Estimates, from a fitted model

ML-estimated fundamental gap [eV]:
CsGd₀.₅Dy₀.₅SiS₄ = 3.6
Sr₇B₃O₉F₅ = 5.6
Zn₂MoGeO₇ = 3.7
CaRu₀.₇Hf₀.₃O₃ = 0.61
Cs₂Sn₀.₉₄In₀.₀₆I₅.₉₃ = 1.2
Rb₂Sn(SiS₃)₂ = 2.8
NaAg5Te3 (P42/mnm) = 0.59
Cu1.92O0.99N0.0864I0.0036 = 2.5
B0.77Pb0.23N = 3.0
Mo₀.₄₂P₀.₅₈S₂ (P6̄m2) = 2.0
Cu₁.₄₇Ag₀.₆₃Zn₁.₀₂Ge₀.₇₇Si₀.₂Se₄ = 1.5
NaCe₀.₄Nb₀.₆S₃ = 1.6
ILa₂O₄Y = 4.5
Ni₀.₉₈Co₀.₀₂Cu₂O₃ = 1.5
La₈Bi₂S₁₅ = 1.7
Zn₀.₉₂Mg₀.₀₈S (P6₃mc) = 3.7
CdHf(BO₃)₂ = 5.5
Be₂Ge₀.₉O₄Si₀.₁ = 6.6
Ag2MgGa0.8Sc0.2F7 = 4.5
Ag₄.₃Eu₆Sn₂.₇Se₁₆ = 1.2
CsNdCdS3 = 3.1
YCrN₀.₀₆O₃.₉₄ = 1.4
Cs₃MgSbSe₄ = 2.3
AlSbYO₄Br = 3.2
Ba₂Si₀.₀₅Ge₀.₉₅Te₃ = 1.4
SrCeCuS3 = 1.9
CsLuI₄ = 4.0
CsSc₅S₈ = 1.9
Tl₁.₈Cs₀.₂TeI₆ = 1.5
Sr2HfTe2S2 = 1.1
Rb₂Ni₃(B₄O₇)₄ = 4.2
Zn₀.₉S₀.₈₅In₀.₁₅P₀.₁ = 2.5